Estimates for ideal, clean interfaces

According to surrogate r²SCAN+rVV10, a film of ScSe(100) on Cr3C2(100) has a work of separation of 2.35 J/m².

At the surrogate r²SCAN+rVV10 level, a film of Th(110) on HfPdSn(110) (remark: this method failed a lab check: work of separation) shows a work of separation of 2.72 J/m².

At the surrogate r²SCAN+rVV10 level, a film of InTe(100) on TiO2(110) [P4_2/mnm] (remark: this method failed a lab check: work of separation) shows a work of separation of 0.5 J/m².

According to surrogate r²SCAN+rVV10, a film of Ca2Ta2O7(100) on Ag2O3(010) has a work of separation of 1.41 J/m².

At the surrogate r²SCAN+rVV10 level, I4/mmm Pt2Si(101) on C2/m NbTe2(20-1) shows a work of separation of 1 J/m².

At the surrogate r²SCAN+rVV10 level, a film of V2C(010) on SrGeTeO6(0001) (remark: this method failed a lab check: work of separation) shows a work of separation of 1.16 J/m².

According to surrogate r²SCAN+rVV10, TiAl(101) on SnO2(110) (rutile structure) (remark: this method failed a lab check: a work of adhesion's change between two substrates) has a work of separation of 2.87 J/m².

According to surrogate r²SCAN+rVV10, a film of AcH2(111) on cubic GaN(111)A (remark: this method failed a lab check: work of separation) has a work of separation of 2.23 J/m².

At the surrogate r²SCAN+rVV10 level, I-42m Zr3GeO8(103) on R-3m CaCN2(11-20) shows a work of separation of 1.27 J/m².

According to surrogate r²SCAN+rVV10, a film of Zr5Te4(110) on AgGaS2(110) (remark: this method failed a lab check: work of separation) has a work of separation of 0.66 J/m².

According to surrogate r²SCAN+rVV10, a film of BiOCl(001) on Ca2SnO4(010) has a work of separation of 0.41 J/m².

According to surrogate r²SCAN+rVV10, a film of NiO(100) on Pb2O3(10-1) has a work of separation of 1.11 J/m².

According to surrogate r²SCAN+rVV10, a film of NiB(010) on Al(100) has a work of separation of 3.05 J/m².

At the surrogate r²SCAN+rVV10 level, Cr(110) on TiC(110) (rock salt structure) (remark: this method has passed no lab check, and failed one on pairs that react) shows a work of separation of 4.75 J/m².

According to surrogate r²SCAN+rVV10, P63/mcm Ti5Si3(10-10) on P-43m Cu3VS4(110) (remark: this method failed a lab check: work of separation) has a work of separation of 2.61 J/m².

According to surrogate r²SCAN+rVV10, a film of MoSe2(0001) on TeO3(0001) has a work of separation of 0.58 J/m².

At the surrogate r²SCAN+rVV10 level, Pnma IrSi(011) on Pm-3m YbIn(100) shows a work of separation of 2.63 J/m².

At the surrogate r²SCAN+rVV10 level, Pm-3m CoAl(111) on Cmcm CrB(010) shows a work of separation of 4.68 J/m².

According to surrogate r²SCAN+rVV10, Pnma Nb2C(100) on P42/nmc HfO2(001) (remark: this method failed a lab check: work of separation) has a work of separation of 2.19 J/m².

According to surrogate r²SCAN+rVV10, a film of NbGa3(001) on Ba2SnO4(001) (remark: this method failed a lab check: work of separation) has a work of separation of 0.78 J/m².

At the surrogate r²SCAN+rVV10 level, K(110) on C-ended Ti3AlC(111) (antiperovskite structure) (remark: this method has passed no lab check, and failed one on pairs that react) shows a work of separation of 1.27 J/m².

According to surrogate r²SCAN+rVV10, a film of rhombohedral Ga2O3(0001) on Na3As(10-10) has a work of separation of 1.83 J/m².

At the surrogate r²SCAN+rVV10 level, a film of CuTe(001) on W2B(001) shows a work of separation of 2.3 J/m².

According to surrogate r²SCAN+rVV10, a film of IrO2(100) on Mo3B2(110) has a work of separation of 5.01 J/m².